Estimates for ideal, clean interfaces

Q: What does ML-predicted r2SCAN+rVV10 give for Fm-3m Ca(110) on P42/nmc Zn3P2(001) (remark: this method failed a lab check: work of separation)?
A: The work of separation is 1.9 J/m².

Task: estimate the ML-predicted r2SCAN+rVV10 result for Fe3C(110) on Pr2O2Te(101) (remark: this method failed a lab check: work of separation).
Answer: work of separation 1.4 J/m²

Task: estimate the ML-predicted r2SCAN+rVV10 result for I4/mcm Ta2Ni(110) on F-43m InP(100) (remark: this method failed a lab check: work of separation).
Answer: work of separation 3.8 J/m²

Task: estimate the ML-predicted r2SCAN+rVV10 result for LuMg(100) on cubic PbTiO3(100) (remark: this method failed a lab check: work of separation).
Answer: work of separation 3 J/m²

Task: estimate the ML-predicted r2SCAN+rVV10 result for Pnma PdSi(101) on R-3c AlF3(10-11) (remark: this method failed a lab check: work of separation).
Answer: work of separation 0.4 J/m²

Task: estimate the ML-predicted r2SCAN+rVV10 result for Be(0001) on a rhombohedral trifluoride-type AlF3(01−12) substrate (remark: this method failed a lab check: a work of adhesion's change between two substrates).
Answer: work of separation 0.4 J/m²

Q: What does ML-predicted r2SCAN+rVV10 give for SrHg(100) on La4Ti3O12(10-14) (remark: this method failed a lab check: work of separation)?
A: The work of separation is 1 J/m².

Task: estimate the ML-predicted r2SCAN+rVV10 result for P6222 NbGe2(10-10) on Fm-3m Co2MnSi(110).
Answer: work of separation 3.2 J/m²

Q: What does ML-predicted r2SCAN+rVV10 give for Ni2Si(001) on SnSb2Te4(0001) (remark: this method failed a lab check: work of separation)?
A: The work of separation is 1.1 J/m².

Q: What does ML-predicted r2SCAN+rVV10 give for CdBr2(0001) [4H polytype] on cubic HfO2(111)?
A: The work of separation is 0.2 J/m².

Task: estimate the ML-predicted r2SCAN+rVV10 result for I4/mcm Cr5B3(001) on Pm-3m SrTiO3(110) (remark: this method failed a lab check: work of separation).
Answer: work of separation 2.6 J/m²

Q: What does ML-predicted r2SCAN+rVV10 give for Cmmm Nb5B6(010) on I4/mmm NbGa3(112)?
A: The work of separation is 3.9 J/m².